Properties predicted by machine learning for possibly hypothetical materials (not simulated directly)

1. Co₆Cr₆ErGe₁₂Sc₃ in I4/mmm, tetragonal, (001) facet: ML-RPBE adsorption energy of N by RPBE -0.80 eV
2. Ag₃Tl on a ZrO₂ substrate: ML-r2SCAN (remark: a learned potential made the glass) unrelaxed work of separation 0.39 J/m²
3. F₄HHfKO in P2₁, monoclinic, (001) facet, from the bulk band edges: ML-r2SCAN ionization potential 7.79 eV
4. BiS₃Sb in P2/m, monoclinic, V_S migration, ion charge: -2, path: the easiest: ML-r2SCAN+rVV10 on a learned potential's paths migration barrier 0.82 eV
5. AsCd₂I in Pmc2₁, orthorhombic: ML-r2SCAN+rVV10, averaged at 300 K mean hole mass 0.64 mₑ
6. sodium calcium iridium oxide NaCa₂IrO₆ in P1̄, triclinic: ML-r2SCAN estimated band gap 0.13 eV
7. MoP deposited on InAlP₂(001): ML-r2SCAN interface energy 1.28 J/m²
8. amorphous Ge27Se40Te33: ML-r2SCAN+rVV10 (remark: a learned potential made the glass) Young's modulus 17.1 GPa
9. potassium sodium titanium selenide KNaTiSe₃ in Cmcm, orthorhombic: ML-HSE06 estimated band gap 1.59 eV
10. In0.5625Al0.25Ga0.1875As/In0.375Al0.625P on InP(001): ML-HSE06 + spin-orbit coupling (remark: this method failed a lab check) electron barrier from the first layer into the second 0.32 eV
11. CoTa on amorphous HfO2: ML-r2SCAN (remark: a learned potential made the glass) unrelaxed work of separation 3.16 J/m²
12. YBiThTe2 in R3m: ML-r2SCAN energy of formation -1.27 eV per atom
13. yttrium titanium palladium arsenide Y₂TiPd₄As₄ in Pm, monoclinic: ML-r2SCAN plasma frequency 1.56 eV
14. HO₅P in P4/n, tetragonal, (001) facet: ML-r2SCAN ionization potential 8.64 eV
15. K(110) on Al2O3(0001) (corundum structure): ML-r2SCAN+rVV10 (remark: this method failed a lab check) work of separation 0.93 J/m²
16. barium lanthanum lithium selenide BaLaLiSe₃ in Pnma, orthorhombic: ML-r2SCAN+rVV10 mean electron mass 0.62 electron masses
17. scandium aluminum phosphide ScAl₄P₅ in Cmc2₁, orthorhombic, temperature: 300: ML-r2SCAN mean lattice thermal conductivity with one isotope of each element at 300 K by the Boltzmann equation in r2SCAN 25.2 W/(m K)
18. IrRh on a ZrO₂ substrate: ML-r2SCAN (remark: a learned potential made the glass) unrelaxed work of separation 1.81 J/m²
19. yttrium indium fluoride YInF₆ in Fm3̄m, cubic: ML-r2SCAN estimated band gap 6.86 eV
20. a-GaSi (atomic ratio Ga:Si = 58:42): ML-r2SCAN+D3 (remark: a learned potential made the glass) formation energy -0.49 eV/atom
21. Ag₂CuPSe₄ in I4̄, tetragonal, point defect Oᵢ: an ML model of the study of a defect (r2SCAN, against HSE06's band edges) (remark: further charges may be stable) defect's formation energy in mid-gap, under the growth that favours it 1.53 eV
22. a-Al–Si–Y–La–O–N (16.3 at.% Al, 14 at.% Si, 5.7 at.% Y, 1.9 at.% La, 58.3 at.% O and 3.7 at.% N): ML-r2SCAN (remark: a learned potential made the glass) estimated gap with tail states 3.90 eV
23. Sc in Fm-3m, dilute Ge solute: ML-r2SCAN heat of solution from its element -1.65 eV
24. intermetallic SmTh₃Pd₄ in R3̄m, rhombohedral, neutral point defect V_Pd, Pd-rich: ML-r2SCAN defect formation energy 2.06 eV
25. HgₓZn₁₋ₓS (x = 0.5625)/ZnS₀.₅Se₀.₃₁₂₅Te₀.₁₈₇₅ interface, pseudomorphic on GaAs(110): ML-HSE06 + spin-orbit coupling (remark: this method failed a lab check) electron barrier from the first layer into the second 1.10 eV
26. LaNi₂(100)/RbLuS₂(101̄4) contact: ML-r2SCAN+rVV10 with HSE06 band edges (remark: this method failed a lab check) electron barrier 0.52 eV
27. lithium strontium arsenide LiSrAs in P6̄m2, hexagonal, point defect V_As: ML-HSE06 (remark: further charges may be stable) transition level above valence band (0/-1) 1.78 eV
28. Ge₉Se₂ in P3̄m1, trigonal: ML-HSE06 estimated band gap 0.39 eV
29. cubic HfO₂(110)/NaH(100) heterointerface: ML-r2SCAN+rVV10 with HSE06 band edges valence offset (film less substrate) -0.61 eV
30. Cu(111)/Ga₂O₃(100) (β-gallia structure) interface: ML-r2SCAN+rVV10 (remark: this method failed a lab check) work of separation 0.79 J/m²
31. Pd3B on InAlP2(001): ML-r2SCAN interface energy 0.30 J/m²
32. AcBeH5 in R-3c: ML-r2SCAN hole mass 0.65 m_e